Values estimated by a neural network:

ML-r2SCAN+rVV10 shifted to the HSE06 gap run on Bi2CuInSe5 [No. 36] finished: photon energy hν at the 10 per micron onset of direct absorption = 1.8 eV
ML-r2SCAN+rVV10 shifted to the HSE06 gap run on AgBS2 [C2/c] finished: photon energy hν at the 10 per micron onset of direct absorption = 3.5 eV
ML-r2SCAN+U shifted to the HSE06 gap run on BiInTeO6 [No. 150] finished: photon energy hν at the 10 per micron onset of direct absorption = 4.2 eV
ML-r2SCAN+rVV10 shifted to the HSE06 gap run on P30H16N4 [P-1] finished: photon energy hν at the 10 per micron onset of direct absorption = 3.1 eV
ML-r2SCAN shifted to the HSE06 gap run on lithium tetrahydroberyllate (Li2BeH4) [No. 62] finished: photon energy hν at the 10 per micron onset of direct absorption = 6.4 eV
ML-r2SCAN+rVV10 shifted to the HSE06 gap run on Rb3Ni2AuSb2 [R-3m] finished: photon energy hν at the 10 per micron onset of direct absorption = 2.0 eV
ML-r2SCAN+rVV10 shifted to the HSE06 gap run on MgSb2H12 [No. 5] finished: photon energy hν at the 10 per micron onset of direct absorption = 5.3 eV
ML-r2SCAN shifted to the HSE06 gap run on K5GeSb3 [No. 14] finished: photon energy hν at the 10 per micron onset of direct absorption = 1.6 eV
ML-r2SCAN+rVV10 shifted to the HSE06 gap run on Ge2Se5 [No. 15] finished: photon energy hν at the 10 per micron onset of direct absorption = 2.6 eV
ML-r2SCAN+rVV10 shifted to the HSE06 gap run on HfSn2O4 [No. 135] finished: photon energy hν at the 10 per micron onset of direct absorption = 3.4 eV
ML-r2SCAN shifted to the HSE06 gap run on TlC3H2Se [P-1] finished: photon energy hν at the 10 per micron onset of direct absorption = 2.6 eV
ML-r2SCAN shifted to the HSE06 gap run on NdPtSbO6 [No. 149] finished: photon energy hν at the 10 per micron onset of direct absorption = 4.6 eV
ML-r2SCAN shifted to the HSE06 gap run on Na3ThF7 [No. 8] finished: photon energy hν at the 10 per micron onset of direct absorption = 9.4 eV
ML-r2SCAN shifted to the HSE06 gap run on Ta3P6IO24 [No. 146] finished: photon energy hν at the 10 per micron onset of direct absorption = 3.7 eV
ML-r2SCAN+U shifted to the HSE06 gap run on K5TiMoF13 [No. 44] finished: photon energy hν at the 10 per micron onset of direct absorption = 6.6 eV
ML-r2SCAN shifted to the HSE06 gap run on cobalt dititanate (CoTi2O5) [No. 15] finished: photon energy hν at the 10 per micron onset of direct absorption = 3.7 eV